R-3m PtCoO2(01-12) on Fm-3m HfN(100) by ML-r2SCAN+rVV10 (remark: this method failed a lab check) => W$_{sep}$ 3.12 J m-2
Fm-3m CdF2(111) on Pa-3 MgSe2(110) by ML-r2SCAN+rVV10 (remark: this method failed a lab check) => W$_{sep}$ 1.00 J m-2